Estimates, from a fitted model

Each compound, then its ML-estimated Debye temperature θ_D [kelvins]
ZnNi₃O (zinc nickel oxide) = 340
RbLuW₂O₈ = 290
Lu-Sn compound LuSn₃ = 180
Sn3PtAu = 180
Ba2In3(AsO)2 = 220
Fm-3m NdGe₂Ir = 250
ZnBe₂GeH₂O₆ = 550
Sc-Cd-Sn-Mo compound ScCdSn₂Mo₆ = 340
TaFeP (tantalum iron phosphide) (Pnma) = 470
GdIrAl₄Si₂ (gadolinium iridium aluminum silicide) = 400
Co₂Ca₃Si₃O₁₂ = 730
PrTlS7P2 = 210
Nb-Mn compound Nb₁.₉₅Mn₁.₀₅ = 370
Zr-Fe-Co compound ZrFe₀.₁₉Co₁.₈₁ = 370
Ba₂GdCoO₆ (barium gadolinium cobalt oxide) (P2₁/c) = 350
ZrPd₂Sb (zirconium palladium antimonide) = 200
ErGePd = 270
Ni-Rh compound Ni₀.₁₅Rh₀.₈₅ = 460
ZnNiS₂ (zinc nickel sulfide) = 320
La6CdSb15 = 210
C2/c K3InP2 = 220
Sc₀.₀₈Mg₀.₉₂Pd₁.₂₅Sb (scandium magnesium palladium antimonide) = 260
RbTaO2.98S0.02 = 430
Mn₃SiRu = 460